Estimated by a model fitted to DFT

crystal & system & theory & binding energy (positive if they attract) (Fermi level at mid-gap) [eV] \\
\hline
corundum (Al2O3) & Fe occupying one Al site directly beside B substituting for Al & surrogate HSE06 & 0.32 \\